Please note that all values here are machine-learned estimates of the indicated method's results, not actual calculations or measurements. Some random noise has been added.

We report the estimated HSE06 binding energy for neutral defects (isolated defects minus complex) for the oxygen-iron pair (O<sub>i</sub>–Fe<sub>i</sub>) in 2H-MoS<sub>2</sub> (No. 194) as 0.8 eV.
Our estimated r2SCAN+rVV10 estimate of the separation energy per unit area (after relaxation, impurity kept on the side that minimizes the energy) for WO3 (-101) (monoclinic tungsten trioxide structure) covered first with 9.7e14 atoms/cm² of boron and then with Bi (0001) (remark: this method failed a lab check: a work of adhesion's change between two substrates) is about 0.28 J m⁻².
In estimated HSE06, the binding energy E_b (isolated defects minus complex) for neutral defects associated with P on Ge's site next to interstitial C in zinc-blende SiGe (F-43m, an ordered alloy) is 1.8 eV.
Estimated work of separation (relaxed separated slabs minus the joined interface, per unit area, with the impurity on its preferred side) for the Sn (100)/Ni2B (101) (CuAl2 structure) interface with 2.5 atoms/nm² of magnesium (remark: this method has passed no lab check, and failed one on pairs that react) (estimated r2SCAN+rVV10): 2.2 J m⁻².
